Learned estimates of DFT results for known or invented materials

With ML-r2SCAN+rVV10, we obtain for bilayer MnTe2 (remark: this method failed a lab check) an interfacial work of separation of 0.384 J m⁻².
With ML-r2SCAN meta-GGA, we obtain for monoclinic lanthanum yttrium gallium oxide LaY2GaO6 in Cc a r2SCAN high-frequency relative permittivity of 4.03.
Calculations on rhombohedral CrFe2PO7 in R-3m with ML-r2SCAN+U yield a formation energy from the elements of -2.08 eV atom⁻¹.
Calculations on tetragonal cobalt silicide Co5Si in P4/mmm with ML-r2SCAN meta-GGA yield a plasma frequency of 5.52 eV.